compound  space group  case  method  remark  (0/-1) CTL above the VBM [eV]
Y2O2S  P-3m1  N on O's site  ML-hybrid DFT (HSE06)  further charges may be stable  1.12
CaZrO3  P-1, no. 2  point defect Zr_i  ML-r2SCAN with HSE06 band edges  further charges may be stable  5.19
Zn3BeS4  I-42m, no. 121  point defect Ca_Zn  ML-r2SCAN with HSE06 band edges  further charges may be stable  3.87
Rb2BaCd2Se4  C2/m  Ba vacancy  ML-hybrid DFT (HSE06)  further charges may be stable  0.74
SiC  P63mc  Cr on Si's site  ML-r2SCAN with HSE06 band edges  further charges may be stable  2.59
CuNaZrSe3  Pmc2_1, no. 26  point defect Cu_Zr  ML-r2SCAN with HSE06 band edges  further charges may be stable  0.16
ordered CdS0.25Se0.75  R3m, no. 160  point defect Mg_Cd  ML-hybrid DFT (HSE06)  further charges may be stable  2.31
BaGePtS4  P2_1/m, no. 11  point defect v_S  ML-DD-RSH-CAM  further charges may be stable  2.54
ordered CaSb0.5As0.5  P-3m1, no. 164  point defect Co_Sb  ML-r2SCAN+rVV10 with HSE06 band edges  further charges may be stable  0.20
C6F6AgBrO3Cr  P2_1/c, no. 14  point defect v_F  ML-r2SCAN+rVV10 with HSE06 band edges  further charges may be stable  2.55
P4ON6  Pnnm, no. 58  point defect C_N  ML-r2SCAN with HSE06 band edges  further charges may be stable  2.31
Cs2Te3  Cmc2_1, no. 36  point defect Sb_Te  ML-DD-RSH-CAM  further charges may be stable  1.25
SnS2  P-3m1, no. 164  point defect Nb_Sn  ML-DD-RSH-CAM  further charges may be stable  2.29
Zn2V2O7  C2/c, no. 15  point defect Si_V  ML-hybrid DFT (HSE06)  further charges may be stable  0.98
GeP2  Pbam, no. 55  point defect Se_P  ML-hybrid DFT (HSE06)  further charges may be stable  1.52
BaCaYInTe4  P2/m  Te vacancy  ML-hybrid DFT (HSE06)  further charges may be stable  0.91
Sr5Sb2OS  C2/m, no. 12  point defect N_S  ML-hybrid DFT (HSE06)  further charges may be stable  0.20
Ba2InSbO6  Fm-3m, no. 225  point defect K_Ba  ML-r2SCAN with HSE06 band edges  further charges may be stable  0.54
ZnS  F-43m, no. 216  point defect Cu_Zn  ML-r2SCAN with HSE06 band edges  further charges may be stable  1.31
Ge6H8C2N8O7  P3, no. 143  point defect Cl_O  ML-r2SCAN+rVV10 with HSE06 band edges  further charges may be stable  3.20
CsAgO  I4/mmm, no. 139  point defect C_O  ML-r2SCAN+rVV10 with HSE06 band edges  further charges may be stable  2.45
LaAl2In3Sb6  P-62m, no. 189  point defect Sb_i  ML-hybrid DFT (HSE06)  further charges may be stable  0.42
kesterite-type Cu2MgSnSe4  -  point defect v_Mg  ML-r2SCAN with HSE06 band edges  further charges may be stable  0.09
CaBi2HfO6  R3, no. 146  point defect Zn_Hf  ML-r2SCAN with HSE06 band edges  further charges may be stable  1.01